Approximate values from a learned model for known or invented materials (not first-principles results):

We ran ML-r2SCAN on BiAlSeO<sub>6</sub> (P-31c) and found that its stiffness coefficient c<sub>13</sub> is 104 GPa. When NpAsS<sub>4</sub> (I4<sub>1</sub>/acd) is calculated with ML-r2SCAN, the stiffness coefficient c<sub>13</sub> is 24 GPa. When MnPdCu intermetallic (P-62m) is calculated with ML-r2SCAN, the stiffness coefficient c<sub>13</sub> is 113 GPa. When In<sub>9</sub>CrO<sub>12</sub>(CO<sub>3</sub>)<sub>2</sub> (P1) is calculated with ML-r2SCAN+U, the stiffness coefficient c<sub>13</sub> is 108 GPa. We ran ML-r2SCAN on gold iridium fluoride (Au<sub>7</sub>IrF<sub>12</sub>) (P-1) and found that its stiffness coefficient c<sub>13</sub> is 31 GPa. We ran ML-r2SCAN on CaSr<sub>6</sub>Zn<sub>2</sub> intermetallic (C2/m) and found that its stiffness coefficient c<sub>13</sub> is 9 GPa. We ran ML-r2SCAN on Zr<sub>3</sub>Ir<sub>2</sub>Ga<sub>3</sub> intermetallic (Cmmm) and found that its stiffness coefficient c<sub>13</sub> is 116 GPa. We ran ML-r2SCAN+rVV10 and r2SCAN on Ag<sub>2</sub>HgSiSe<sub>2</sub>S<sub>2</sub> (C2) and found that its stiffness coefficient c<sub>13</sub> is 41 GPa. When Tm2ZrO5 (C2/m) is calculated with ML-r2SCAN, the stiffness coefficient c<sub>13</sub> is 111 GPa. We ran ML-r2SCAN on Zr6InSb (P4/mmm) and found that its stiffness coefficient c<sub>13</sub> is 85 GPa. When BiSCl (bismuth sulfochloride) (Pnma) is calculated with ML-r2SCAN+rVV10, the stiffness coefficient c<sub>13</sub> is 20 GPa. When Nb<sub>3</sub>GeCN (P-3m1) is calculated with ML-r2SCAN, the stiffness coefficient c<sub>13</sub> is 179 GPa. We ran ML-r2SCAN on strontium rhodium phosphide (SrRh<sub>2</sub>P<sub>4</sub>) (I4/mmm) and found that its stiffness coefficient c<sub>13</sub> is 86 GPa. When Ag2CoO2F (P-3m1) is calculated with ML-r2SCAN, the stiffness coefficient c<sub>13</sub> is 89 GPa. When SrIn2Se4 (I-42d) is calculated with ML-r2SCAN+rVV10, the stiffness coefficient c<sub>13</sub> is 23 GPa. When HfZrNb<sub>12</sub>Sb<sub>4</sub>O<sub>32</sub> (P6<sub>3</sub>/mcm) is calculated with ML-r2SCAN, the stiffness coefficient c<sub>13</sub> is 64 GPa. We ran ML-r2SCAN+rVV10 on samarium manganese tin selenide (Sm<sub>2</sub>MnSnSe<sub>5</sub>) (Cmc2<sub>1</sub>) and found that its stiffness coefficient c<sub>13</sub> is 43 GPa. We ran ML-r2SCAN on Cu4As3Se4 (P-1) and found that its stiffness coefficient c<sub>13</sub> is 29 GPa. When La<sub>3</sub>Zn<sub>2</sub>PdIn<sub>3</sub> intermetallic (P-62m) is calculated with ML-r2SCAN, the stiffness coefficient c<sub>13</sub> is 56 GPa. We ran ML-r2SCAN on hafnium nickel fluoride (HfNiF<sub>6</sub>) (R-3) and found that its stiffness coefficient c<sub>13</sub> is 18 GPa. When SrAg2Au4 (I4/mmm) is calculated with ML-r2SCAN, the stiffness coefficient c<sub>13</sub> is 69 GPa. When samarium yttrium cobalt oxide (SmY<sub>3</sub>Co<sub>4</sub>O<sub>12</sub>) (Pm) is calculated with ML-r2SCAN+U, the stiffness coefficient c<sub>13</sub> is 149 GPa. We ran ML-r2SCAN+rVV10 on Y<sub>8</sub>Ge<sub>3</sub>SbSe<sub>4</sub> (R-3m) and found that its stiffness coefficient c<sub>13</sub> is 45 GPa. When Co<sub>2</sub>Au intermetallic (C2/m) is calculated with ML-r2SCAN, the stiffness coefficient c<sub>13</sub> is 120 GPa.